Estimated by a model fitted to DFT

Within surrogate HSE06, Cd on Hf's site next to Si on Hf's site in baddeleyite-type HfO2 (remark: shallow levels aren't counted) is found to have a transition level above valence band (0/-1) of 1.26 eV.
Within ML-HSE06, a Hf_Al substitution next to an extra, interstitial nitrogen atom in theta-Al2O3 (remark: shallow levels aren't counted) is found to have a +2/+1 thermodynamic level (from VBM) of 1.43 eV.
Within ML-estimated HSE06, the Ge_Zn-Co_i pair in wurtzite ZnO (P63mc) (remark: shallow levels aren't counted) is found to have a transition level above valence band (+4/+3) of 0.59 eV.
Indium replacing a zirconium atom beside iron substituting for zirconium in monoclinic ZrO2 was studied in ML-HSE06 (remark: shallow levels aren't counted), where its ε(-1/-2) above the valence band maximum equals 1.51 eV.
A manganese interstitial beside chlorine replacing a carbon atom in 3C-SiC was studied in ML-estimated HSE06 (remark: shallow levels aren't counted), where its position of the +4/+3 level above the VBM equals 0.18 eV.
Within estimated HSE06, the first-neighbour pair formed by one Be atom in an interstitial position and substitutional Sb on the Mo site in bulk 2H-MoS2 (remark: shallow levels aren't counted) is found to have a transition level above valence band (+1/0) of 1.35 eV.
Within ML-predicted HSE06, the Be-on-Ga substitution next to a single As atom replacing Ga in zinc-blende GaAs (F-43m) (remark: shallow levels aren't counted) is found to have a +1/0 level, VBM-referenced of 0.71 eV.
C occupying one Si site directly beside the Sr_Si substitutional defect in low quartz (SiO2) was studied in estimated HSE06 (remark: shallow levels aren't counted), where its position of the -1/-2 level above the VBM equals 3.57 eV.
An interstitial N atom paired with Nb substituting for Ga at nearest-neighbour distance in β-Ga2O3 was studied in ML-HSE06 (remark: shallow levels aren't counted), where its 0/-1 ionization level above the VBM equals 4.04 eV.
The As_N-Ni_i complex in wurtzite AlN (P63mc) was studied in ML-HSE06 (remark: shallow levels aren't counted), where its 0/-1 ionization level above the VBM equals 5.4 eV.
Within ML-estimated HSE06, Lu substituting for Hf and substitutional Si on the Hf site side by side in Hf0.5Zr0.5O2 in hafnia's polar orthorhombic form, with Hf and Zr in alternate (001) planes (remark: shallow levels aren't counted) is found to have a ε(+1/0) − E_V of 0.63 eV.
An extra Fe atom between lattice sites next to one S atom in place of a host Si atom in diamond cubic Si was studied in ML-predicted HSE06 (remark: shallow levels aren't counted), where its transition level for +1/0 relative to the VBM equals 0.68 eV.
Substitutional Al on the Sn site adjacent to the Zr-on-Sn substitution in rutile SnO2 (P42/mnm) was studied in ML-HSE06 (remark: shallow levels aren't counted), where its transition level above valence band (+1/0) equals 0.37 eV.
Within ML-estimated HSE06, the S-on-O substitution and Al substituting for Ge side by side in quartz-type GeO2 (remark: shallow levels aren't counted) is found to have a thermodynamic 0/-1 level above the valence band of 2.87 eV.
Within estimated HSE06, a complex of a C_N substitution and Li replacing a Si atom in beta-Si3N4 (P63/m) (remark: shallow levels aren't counted) is found to have a (+1/0) level measured from the valence band maximum of 1.42 eV.
Within estimated HSE06, Sb on the C site paired with W in place of one C atom in C (Fd-3m) (remark: shallow levels aren't counted) is found to have a position of the +1/0 level above the VBM of 2.98 eV.
Within estimated HSE06, Cd at a Hf site paired with a Sr atom occupying a Si site in HfSiO4 (I41/amd) (remark: shallow levels aren't counted) is found to have a thermodynamic charge transition level (-3/-4) from the valence band of 3.42 eV.
The 1NN complex of Mg on the Zr sublattice with an empty Zr lattice site in zircon-type ZrSiO4 was studied in ML-predicted HSE06 (remark: shallow levels aren't counted), where its ε(-3/-4) − E_V equals 2.19 eV.
Within surrogate DFT-HSE06, the complex formed by an interstitial vanadium atom and an interstitial cobalt atom in wurtzite GaN (No. 186) (remark: shallow levels aren't counted) is found to have a (5+/4+) CTL above the VBM of 0.48 eV.
Within surrogate HSE06, Mg at a site normally held by B and substitutional C on the B site on neighbouring sites in hexagonal BN (remark: shallow levels aren't counted) is found to have a location of ε(0/-1) above the valence band edge of 4.92 eV.
Within ML-HSE06, the 1NN complex of Ba occupying one La site with C on the La sublattice in hexagonal La2O3 (remark: shallow levels aren't counted) is found to have a +1/0 level relative to the VBM of 0.97 eV.
Within ML-predicted HSE06, an In_Sr substitution next to substitutional Sn on the Sr sublattice in tetragonal SrTiO3 (I4/mcm) (remark: shallow levels aren't counted) is found to have a +3/+1 level, VBM-referenced of 2.6 eV.